Predictions of a model fitted to DFT for possibly hypothetical materials (not simulated directly):

When the (10-10) surface of Ta3NbTe8 [P-3m1] is calculated with ML-BEEF-vdW, on RPBE's structures, the H adsorption energy (BEEF-vdW) is -0.22 eV.
When the (0001) surface of ScNiPtGa [P-3m1] is calculated with an ML model of the study of adsorption in HSE06+D4 (starting from r2SCAN's structures), the S adsorption energy (HSE06+D4) is -2.29 eV.
We ran ML-RPBE on the (100) surface of TiIrPd [Cmcm] and found that its carbon adsorption energy calculated with the RPBE functional is 2.06 eV.
When the (100) surface of Tl2GeBiAs2P2 [Fd-3m] is calculated with ML-RPBE, the E_ads of OH (RPBE) is 0.14 eV.
When the (211) surface of Nb3Rh [Pm-3n] is calculated with ML-RPBE, the hydrogen adsorption energy calculated with the RPBE functional is -0.84 eV.
When the (111) surface of YU2AuSi4 [Amm2] is calculated with ML-RPBE, the nitrogen adsorption energy calculated with the RPBE functional is -1.33 eV.
When the (10-12) surface of La2CuGe3 [P-6m2] is calculated with ML-RPBE, the oxygen adsorption energy calculated with the RPBE functional is -1.55 eV.
When the (001) surface of Sc2GeSe2 [P4/nmm] is calculated with an ML model of the study of adsorption in HSE06+D4 (starting from r2SCAN's structures), the E_ads of HCOO (HSE06+D4) is -0.98 eV.
We ran ML-RPBE on the (0001) surface of CaLaCu2Si2 [P-3m1] and found that its hydrogen adsorption energy calculated with the RPBE functional is -0.54 eV.
When the (100) surface of Ag2H3C6O4SBr [P2_1/c] is calculated with ML-RPBE, the E_ads of CO (RPBE) is -0.13 eV.
When the (102) surface of CoNiPt2 [P4/mmm] is calculated with ML-RPBE, the oxygen adsorption energy calculated with the RPBE functional is 0.64 eV.
We ran an ML model of the study of adsorption in HSE06+D4 (starting from r2SCAN's structures) on the (110) surface of TeO2 [P4_2/mnm] and found that its S adsorption energy (HSE06+D4) is 0.76 eV.
We ran ML-RPBE on the (100) surface of LaAu2Al3 [C2/m] and found that its E_ads of CO (RPBE) is -0.75 eV.
When the (001) surface of CaZn14Ni4TcO20 [P2_1/m] is calculated with an ML model of the study of adsorption in HSE06 (starting from r2SCAN's structures), the ΔE_ads(H2O) at the HSE06 level is -0.82 eV.
When the (100) surface of MgSiTcP5 [P-1] is calculated with ML-DFT (r2SCAN), the E_ads(H) from r2SCAN is -0.31 eV.
When the (001) surface of Sc2AlSi [I4/mmm] is calculated with an ML model of the study of adsorption in HSE06+D4 (starting from r2SCAN's structures), the H adsorption energy (HSE06+D4) is -0.46 eV.